Machine-learning estimates, not calculations

Q: What does estimated HSE06 give for the Be–Sr complex (Be$_\text{i}$–Sr$_\text{Hf}$) in monoclinic hafnia?
A: The binding energy (positive = bound) for neutral defects is 7.58 eV.

Q: What does ML-estimated HSE06 give for N on Si's site next to O on C's site in 4H-SiC (space group P63mc) (remark: shallow levels aren't counted)?
A: The (2+/1+) double donor level above the valence band is 0.48 eV.